A fitted model's guesses for materials that may not exist (not first-principles results)

ML-r²SCAN+rVV10 with HSE06 band edges predicts that a vacancy on the oxygen sublattice (VO) in orthorhombic Ca2 Mn1 O4 (Immm) (remark: further charges may be stable) has a (1-/0) thermodynamic transition level below the conduction band edge of 0.37 eV. ML-r²SCAN+rVV10 with HSE06 band edges gives the NdZn(100)/ZnPdF<sub>6</sub>(01-12) interface (remark: this method failed a lab check; 4f levels left out) a hole Schottky barrier of 3.30 eV.